Neural-network predictions:

Task: estimate the ML-r2SCAN result for PrZr4Nb2Ge4 (Pmmn).
Answer: elastic modulus c66 92.5 GPa

Task: estimate the ML-r2SCAN result for LaFe5Au6 (P2/m).
Answer: elastic modulus c66 38.8 GPa

Task: estimate the ML-r2SCAN result for Li2Ba3P2O7Cl4 (C2/m).
Answer: elastic modulus c66 21.5 GPa

Q: What does ML-r2SCAN give for MoMn2Rh5 (Fmm2)?
A: The elastic modulus c66 is 90.1 GPa.

Q: What does ML-r2SCAN give for Pt3Be2Zn (P4/mmm)?
A: The elastic modulus c66 is 93.8 GPa.

Q: What does ML-r²SCAN+rVV10 give for Ca2CdSb5 (Ibam)?
A: The elastic modulus c66 is 21.1 GPa.

Q: What does ML-r2SCAN give for NCaIn (Ima2)?
A: The elastic modulus c66 is 37.0 GPa.

Task: estimate the ML-r2SCAN result for Sr2ZrPd (P4/mmm).
Answer: elastic modulus c66 18.3 GPa

Task: estimate the ML-r²SCAN+rVV10 and r²SCAN result for AuInTe2 (P21).
Answer: elastic modulus c66 13.7 GPa

Task: estimate the ML-r2SCAN result for MnAl5 (I4/mcm).
Answer: elastic modulus c66 48.5 GPa

Task: estimate the ML-r²SCAN+U result for VSi4B2MoO12 (P1).
Answer: elastic modulus c66 43.9 GPa

Q: What does ML-r2SCAN give for IrAsP (P21/c)?
A: The elastic modulus c66 is 128.1 GPa.